Neural-network predictions for materials that may not exist

Crystal	Space group	Case	Method	Remark	Result
cubic IrPdPtSi	F-43m, cubic	-	ML-r²SCAN	-	predicted electronic band gap 0.00 eV
rhombohedral KErS2(10-14)/cubic KHgF3(100)	-	-	ML-r2SCAN+rVV10 with HSE06 band edges	4f levels left out	valence band offset (KErS2 relative to KHgF3) 1.40 eV
orthorhombic V3PIr4 (111)	Cmmm, orthorhombic	-	ML-r²SCAN	-	work function 4.60 eV
AlB2-type YSi2(10-11) with a tetragonal NbAs(103) overlayer	-	-	ML-r2SCAN+rVV10	this method failed a lab check	work of separation 1.56 J m-2
hexagonal Pm(0001) with an orthorhombic Ru5Si3(110) overlayer	-	-	ML-r2SCAN+rVV10	this method failed a lab check	work of separation 3.89 J m-2
YIn3–β-Ga2O3(-201) interface	-	-	ML-r²SCAN	-	interfacial energy -2.52 J m-2
I4/mmm Sr2ZnN2(110) on Pnma YScO3(001)	-	-	ML-r2SCAN+rVV10	this method failed a lab check	work of separation 1.33 J m-2
rhombohedral ZnCd3Se4	R3m, rhombohedral	-	ML-r²SCAN	-	enthalpy of formation -0.77 eV per atom
film of Zr0.6La0.4O1.8 on InGaAs2	-	-	ML-r2SCAN with hybrid band edges	a learned potential made the glass; this method failed a lab check	conduction band offset (Zr0.6La0.4O1.8 minus InGaAs2) 2.63 eV
monoclinic Cr2Sn4Mo6Se3S9	C2, monoclinic	-	ML-r2SCAN, averaged at 300 K, over all directions	-	direction-averaged hole mass 2.22 m_0
orthorhombic HoRuB3	Cmcm, orthorhombic	-	ML-r²SCAN	-	shear modulus μ 167 GPa
triclinic ScFe3P4Se8S8	P1, triclinic	-	ML-r2SCAN+rVV10	-	electron effective mass m* 9.7 m_0
HgGaAsS	R3m	(11-20) surface, from the bulk band edges	ML-r²SCAN	-	IP 5.33 eV
non-crystalline Se47Si53	-	-	ML-HSE06	a learned potential made the glass	predicted band gap Eg excluding band-tail states 2.37 eV
Zr4C	R-3m	-	ML-r²SCAN	-	bulk modulus 110 GPa
amorphous Sr4Te41Se55	-	-	ML-r²SCAN	a learned potential made the glass	total dielectric constant (electronic + ionic) 22.2
monoclinic MnFeO3 (110)	Cc, monoclinic	-	ML-r²SCAN	-	ΔE_H* (r2SCAN) -1.04 eV
orthorhombic CoTiW2S6	Pbcm, orthorhombic	-	ML-r²SCAN	-	shear modulus μ 63 GPa
triclinic NaW2SbO8	P1, triclinic	-	ML-HSE06	-	ε∞ 3.98
TiNpO4	P2/c	-	ML-r2SCAN+U, with HSE06's ε∞	-	static dielectric constant κ 30.0
tetragonal Pt17Sc4S4	I4/m, tetragonal	-	ML-r²SCAN	-	predicted electronic band gap 0.00 eV
monoclinic YAl3Ga3S10	Pm, monoclinic	-	ML-r²SCAN	-	predicted electronic band gap 0.45 eV
Fm-3m Rh(100) on Pm-3m KMgH3(100)	-	-	ML-r2SCAN+rVV10 with HSE06 band edges	this method failed a lab check	electron Schottky barrier 0.76 eV
β-AlIn0.5Ga0.5O3/β-Al0.5Ga1.5O3 on β-Al0.5Ga1.5O3(010)	-	-	an ML model of a dielectric-dependent hybrid + spin-orbit coupling	this method failed a lab check	valence band offset (β-AlIn0.5Ga0.5O3 relative to β-Al0.5Ga1.5O3) -0.08 eV
KSc3O5	Pnma	-	ML-r2SCAN+rVV10	-	enthalpy of formation -3.51 eV per atom
tetragonal Pd5MoGe (110)	P4/mmm, tetragonal	-	ML-r²SCAN	-	work function 4.66 eV
non-crystalline Si0.58Sr0.26B0.16O1.66	-	-	ML-r2SCAN+rVV10	a learned potential made the glass	mass per unit volume 2.93 g/cm³
trigonal YCuTe2	P3m1, trigonal	point defect N(Te), in the growth regime where the defect forms most readily	ML-r2SCAN+rVV10 with HSE06 band edges	further charges may be stable	defect formation energy E^f for a mid-gap Fermi level 1.20 eV
ZnSO3	Pbca	(012) surface, from the bulk band edges	ML-r²SCAN	-	IP 7.40 eV
non-crystalline Mo15N9Si76 (mass density 2.169 g cm⁻³)	-	-	ML-r2SCAN+rVV10	a learned potential made the glass	Young's modulus (Y) 120 GPa
monoclinic RbSi3BO8	P2_1/m, monoclinic	at T = 300 K	ML-r²SCAN	-	lattice thermal conductivity κl in the absence of isotopic disorder 2.51 W m⁻¹ K⁻¹
orthorhombic PInSnO4 (001)	Imma, orthorhombic	-	ML-r2SCAN+U	-	IP 5.20 eV